Approximate values from a learned model for known or invented materials (not calculations)

With ML-r2SCAN, we obtain for a neutral O vacancy in Zr3Os3O10 in P-3 (O-rich) a defect formation energy of 4.24 eV. With ML-r2SCAN+rVV10, we obtain for V_Ba× in BaS (barium monosulfide) in P6_3/mmc (barium chemical potential at its upper limit) a defect formation energy of 7.17 eV. With ML-r2SCAN, we obtain for a neutral Ag vacancy in Rb3Nb4AgO12 in P1 (Ag-rich) a defect formation energy of 1.07 eV. Calculations on V_Cu× in CuIn2PI2 in I-4m2 (copper chemical potential at its upper limit) with ML-r2SCAN+rVV10 yield a defect formation energy of 0.10 eV. With ML-r2SCAN+rVV10, we obtain for V_Na× in NaLi3CuAgSb2 in Pmm2 (sodium chemical potential at its upper limit) a defect formation energy of 1.14 eV. Calculations on V_Pd× in PdPt3Ge2 in Pmc2_1 (palladium chemical potential at its upper limit) with ML-r2SCAN yield a defect formation energy of 0.79 eV. With ML-r2SCAN+U, we obtain for V_S× in SO2 (sulfurous anhydride) in P4_2/mnm (sulfur chemical potential at its upper limit) a defect formation energy of 2.08 eV. With ML-r2SCAN+rVV10, we obtain for V_S× in CaCu2GeS4 in Pnma (sulfur chemical potential at its upper limit) a defect formation energy of 2.00 eV. With ML-r2SCAN, we obtain for V_O× in BeMoO3 in P2_1 (oxygen chemical potential at its upper limit) a defect formation energy of 5.32 eV. With ML-r2SCAN, we obtain for a neutral Ca vacancy in CaAlON in P3m1 (Ca-rich) a defect formation energy of 6.81 eV. With ML-r2SCAN, we obtain for V_S× in Ta6Nb3Te2S3 in P2_1/m (sulfur chemical potential at its upper limit) a defect formation energy of 3.26 eV. With ML-r2SCAN, we obtain for V_Tm× in CaTm8Zn3S16 in Pnma (thulium chemical potential at its upper limit) a defect formation energy of 9.06 eV. With ML-r2SCAN, we obtain for V_O× in Sb3PtGe2O11 in P222 (oxygen chemical potential at its upper limit) a defect formation energy of 1.72 eV. With ML-r2SCAN, we obtain for V_La× in La3Ru2In3 in C2/m (lanthanum chemical potential at its upper limit) a defect formation energy of 2.75 eV. Calculations on V_S× in K2SrSiS4 in I-42m (sulfur chemical potential at its upper limit) with ML-r2SCAN yield a defect formation energy of 3.51 eV. Calculations on V_Ga× in Ag2Ga2TeS3 in C2 (gallium chemical potential at its upper limit) with ML-r2SCAN yield a defect formation energy of 3.82 eV. With ML-r2SCAN+rVV10, we obtain for V_Bi× in Bi2Se3 (dibismuth triselenide) in P2_1/m (bismuth chemical potential at its upper limit) a defect formation energy of 2.61 eV. Calculations on V_P× in AgScP2Se6 in P-31c (phosphorus chemical potential at its upper limit) with ML-r2SCAN+rVV10 yield a defect formation energy of 2.50 eV. With ML-r2SCAN, we obtain for V_Zn× in Ag2ZnSnTe2Se2 in C2 (zinc chemical potential at its upper limit) a defect formation energy of 1.90 eV. Calculations on V_K× in KHg2InO4 in Cm (potassium chemical potential at its upper limit) with ML-r2SCAN+rVV10 yield a defect formation energy of 4.53 eV. With ML-r2SCAN, we obtain for V_C× in Mo4SiC3 in P6_3/mmc (carbon chemical potential at its upper limit) a defect formation energy of -0.42 eV. Calculations on a neutral Mn vacancy in MnAl4 in I4/m (Mn-rich) with ML-r2SCAN yield a defect formation energy of 1.59 eV. Calculations on a neutral Se vacancy in Cu2CdSnTeSe3 in Cm (Se-rich) with ML-r2SCAN+rVV10 yield a defect formation energy of 1.89 eV. With ML-r2SCAN+U, we obtain for V_O× in Ta3O4N in P3c1 (oxygen chemical potential at its upper limit) a defect formation energy of 5.42 eV.